Surrogate-model predictions:

With ML-r2SCAN+rVV10, we obtain for niobium nitride (001) covered by iridium (001) (remark: this method failed a lab check) an interfacial work of separation of 3.98 J m⁻².
With ML-r2SCAN+rVV10, we obtain for Bi(0001) on B-ended TiB2(0001) (aluminium diboride structure) (remark: this method failed a lab check) an interfacial work of separation of 1.45 J m⁻².